# Properties predicted by machine learning for known or invented materials

We ran ML-r²SCAN+rVV10 on CsCuMnBr6 [P1] and found that its effective mass of a hole (m*_h) is 3.8 m₀.
We ran ML-r²SCAN on BaP2O6 (barium metaphosphate) [I-4] and found that its ε_s is 7.2.